Machine-learning estimates, not calculations

Q: What does ML-predicted r2SCAN+rVV10 give for Pm-3m YAg(100) on Fm-3m RbBr(100) (remark: this method failed a lab check: work of separation)?
A: The work of separation is 0.34 J/m².

Task: estimate the ML-predicted r2SCAN+rVV10 result for tetragonal BPO4(100) covered by rock-salt NaH(100).
Answer: work of separation 0.55 J/m²

Q: What does ML-predicted r2SCAN+rVV10 give for Fm-3m Na2Te(110) on Pnma BaI2(100)?
A: The work of separation is 0.32 J/m².

Q: What does ML-predicted r2SCAN+rVV10 give for δ-Ni2Si(001) covered by CrB-type NiB(111)?
A: The work of separation is 3.46 J/m².

Q: What does ML-predicted r2SCAN+rVV10 give for tetragonal Sr3Ti2O7(001) covered by orthorhombic CaTiO3(010)?
A: The work of separation is 2.76 J/m².

Task: estimate the ML-predicted r2SCAN+rVV10 result for monoclinic MgWO4(010) covered by cubic CoAl(110) (remark: this method failed a lab check: work of separation).
Answer: work of separation 0.81 J/m²

Q: What does ML-predicted r2SCAN+rVV10 give for orthorhombic BaZnOS(010) covered by enargite-type Cu3PSe4(010)?
A: The work of separation is 0.67 J/m².

Task: estimate the ML-predicted r2SCAN+rVV10 result for cubic BaTe(100) covered by orthorhombic CsCuO(100).
Answer: work of separation 0.49 J/m²

Q: What does ML-predicted r2SCAN+rVV10 give for I41/amd YSi2(001) on F-43m BN(100) (remark: this method failed a lab check: work of separation)?
A: The work of separation is 2.06 J/m².

Task: estimate the ML-predicted r2SCAN+rVV10 result for I4/mmm ZrH2(101) on Im-3m Mo(110).
Answer: work of separation 3.52 J/m²

Q: What does ML-predicted r2SCAN+rVV10 give for orthorhombic LaScO3(100) covered by fcc Pd(100) (remark: this method failed a lab check: work of separation)?
A: The work of separation is 1.56 J/m².

Q: What does ML-predicted r2SCAN+rVV10 give for rock-salt LiF(100) covered by orthorhombic MoO3(100)?
A: The work of separation is 0.15 J/m².

Q: What does ML-predicted r2SCAN+rVV10 give for tetragonal Ba2ZrO4(001) covered by orthorhombic VB(111) (remark: this method failed a lab check: work of separation)?
A: The work of separation is 1.17 J/m².

Task: estimate the ML-predicted r2SCAN+rVV10 result for monoclinic Ni3Sn4(001) covered by hexagonal WC(10-10).
Answer: work of separation 2.99 J/m²

Task: estimate the ML-predicted r2SCAN+rVV10 result for rhombohedral PdCoO2(01-15) covered by tetragonal Ta2Ni(110).
Answer: work of separation 4.69 J/m²

Q: What does ML-predicted r2SCAN+rVV10 give for perovskite GdGaO3(100) covered by C49 ZrSi2(010) (remark: this method failed a lab check: work of separation)?
A: The work of separation is 1.93 J/m².

Q: What does ML-predicted r2SCAN+rVV10 give for perovskite CaSnO3(001) covered by tetragonal Ta2B(101) (remark: this method failed a lab check: work of separation)?
A: The work of separation is 3.73 J/m².

Task: estimate the ML-predicted r2SCAN+rVV10 result for a Zr(0001) coating on CoSi(001) (remark: this method has passed no lab check, and failed one on pairs that react).
Answer: work of separation 4.27 J/m²

Q: What does ML-predicted r2SCAN+rVV10 give for half-Heusler YNiSb(110) covered by orthorhombic SrNbO3(100) (remark: this method failed a lab check: work of separation)?
A: The work of separation is 1.7 J/m².

Q: What does ML-predicted r2SCAN+rVV10 give for hexagonal ZnS(10-10) [4H polytype] covered by rhombohedral PdCoO2(0001) (remark: this method failed a lab check: work of separation)?
A: The work of separation is 2.22 J/m².

Q: What does ML-predicted r2SCAN+rVV10 give for a Tl(0001) coating on IrO2(110) (remark: this method has passed no lab check, and failed one on pairs that react)?
A: The work of separation is 1.71 J/m².

Q: What does ML-predicted r2SCAN+rVV10 give for hexagonal Si3N4(10-10) covered by L21 Co2FeAl(110) (remark: this method failed a lab check: work of separation)?
A: The work of separation is 2.73 J/m².

Q: What does ML-predicted r2SCAN+rVV10 give for P63/mmc Tm(10-10) on P2/c ScTaO4(110) (remark: this method failed a lab check: work of separation)?
A: The work of separation is 1.97 J/m².

Task: estimate the ML-predicted r2SCAN+rVV10 result for Fe(110) on MoN(10−11) (δ-MoN structure) (remark: this method has passed no lab check, and failed one on pairs that react).
Answer: work of separation 4 J/m²

Q: What does ML-predicted r2SCAN+rVV10 give for rhombohedral MgAl2Se4(0001) covered by rhombohedral YOF(0001)?
A: The work of separation is 0.34 J/m².

Task: estimate the ML-predicted r2SCAN+rVV10 result for hexagonal Mo2GaC(0001) covered by cubic MgPd(110).
Answer: work of separation 3.55 J/m²

Task: estimate the ML-predicted r2SCAN+rVV10 result for tetragonal CuAu(001) covered by trigonal Ni2In3(01-11).
Answer: work of separation 2.73 J/m²

Q: What does ML-predicted r2SCAN+rVV10 give for a CoAl(110) coating on Ta2O5(100) (remark: this method failed a lab check: a work of adhesion's change between two substrates)?
A: The work of separation is 1.24 J/m².

Q: What does ML-predicted r2SCAN+rVV10 give for monoclinic TiO(001) covered by hexagonal TiB2(10-11)?
A: The work of separation is 2.52 J/m².

Task: estimate the ML-predicted r2SCAN+rVV10 result for cubic TmAu(111) covered by cubic YH2(111).
Answer: work of separation 1.66 J/m²

Task: estimate the ML-predicted r2SCAN+rVV10 result for P63/mmc Os(0001) on Cmcm Sr3Sn2O7(100) (remark: this method failed a lab check: work of separation).
Answer: work of separation 0.9 J/m²

Q: What does ML-predicted r2SCAN+rVV10 give for orthorhombic CuTe(001) covered by cubic LaZn(111)?
A: The work of separation is 1.51 J/m².